We used a machine-learned model to estimate what the named method would give for every value below; these are not calculations or measurements. Some random noise has been added.

Note that the surrogate HSE06 cluster binding energy (isolated neutral vacancy and dopants minus the neutral cluster) for a vacant site bordered by three In and one P in substitutional positions in germanium is 4.0 eV.
Result for one S atom in place of a host Si atom next to C at an interstitial site in SiGe, ordered as zinc blende (the real alloy is random), surrogate HSE06 level, pair binding energy (neutral charge states, negative if unbound): 1.9 eV.
Note that the surrogate HSE06 pairing energy (isolated neutral defects minus neutral pair, positive if bound) for one As atom in place of a host Sn atom and a single H atom replacing O in adjacent positions in the SnO2 (P42/mnm) lattice is 1.2 eV.
The surrogate r2SCAN prediction for the segregation energy (negative when the best interface site is more stable than a site inside the semiconductor) of a single N interstitial at the boundary between Si(001) and a film of LaCu2 (relaxed from COD 1524225) (remark: an idealized interface) is -2.3 eV.
Here the separation energy per unit area (after relaxation, impurity kept on the side that minimizes the energy) for an overlayer of In(101) on paratellurite-type TeO2(101) with H at 13.9 atoms per nm² at the buried interface (remark: not checked against measurements) is given by surrogate r2SCAN as 0.09 J/m2.
Entry for Pt(111)/La-ended X1 oxyorthosilicate-type La2SiO5(010) with C at a dose of 3.2e14 cm^-2 between film and substrate (remark: not checked against measurements): surrogate r2SCAN relaxed separation energy per unit area = 1.2 J/m².
Going by surrogate HSE06, the neutral-state binding energy for the nearest-neighbour pair of As at a site normally held by Ge and the Zn interstitial in SiGe should be about 0.1 eV.
